ML-DFT (r2SCAN) gives intermetallic Hf3TaPbBi3 [P4/mbm] an interband imaginary permittivity ε″ at 5 eV of 11.6.

ML-DFT (r2SCAN) predicts that lanthanum copper gold germanide (LaCuAuGe2) [I-4m2] has an interband imaginary permittivity ε″ at 0.5 eV of 19.8.

ML-r2SCAN+SOC gives C8H14CdBr2N6O2 [P-1] an Eg (r2SCAN+SOC) of 4.09 eV.

ML-r2SCAN+rVV10 predicts that La(001) on NiSi2(110) (fluorite structure) (remark: this method failed a lab check) has a work of adhesion (capped at twice the metal surface energy) of 1.72 J m⁻².

ML-hybrid DFT (HSE06) gives BaTeSe3 [Pnma] a predicted direct gap Eg,dir with spin-orbit coupling included of 1.87 eV.

ML-DFT (r2SCAN) gives Sc4InSi4Ge [P-62m] a wavelength of the reflectance dip of 492 nm.

ML-r2SCAN with HSE06 band edges gives Br_O in ordered Mg0.125Zn0.875O [P3m1] (growth conditions giving the lowest defect formation energy) (remark: further charges may be stable) a ΔEf(q = 0) with the Fermi energy at the VBM of 1.34 eV.

ML-r2SCAN+rVV10 predicts that Pd3RhBi2 [Pnma] has a cohesive energy of 4.18 eV per atom.

ML-r2SCAN with HSE06 band edges predicts that ZrRh3 on AlGaAs2(001) (remark: this method failed a lab check) has an EF − Ev at the interface of 0.85 eV.

ML-r2SCAN+rVV10 predicts that manganese titanium selenide (MnTiSe4) [C2/m] has a longitudinal speed of sound of 3.41 km s⁻¹.

ML-DFT (r2SCAN) predicts that Ca5Sn2Au9 [Immm] has a reflectivity at 450 nm of 53.9 %.

ML-DFT (r2SCAN) gives chromium iridium selenide (Cr4IrSe8) [R-3m] an average phonon frequency of 169 cm^-1.

ML-DFT (r2SCAN) predicts that Au3Sb2 [R-3m] has a plasma frequency along the direction where it is highest of 8.29 eV.

ML-r2SCAN+rVV10 predicts that Ag(001) on a ZnGa2O4(001) substrate has an equilibrium interface separation deq of 1.89 angstrom.

ML-DFT (r2SCAN) gives intermetallic Ag8Sn2Al [C2/m] a reflectivity at 450 nm of 66.9 %.

ML-DFT (r2SCAN) gives zirconium nickel phosphide (Zr3NiP2) [P31m] a daylight transmission at 10 nm thickness of 28.9 %.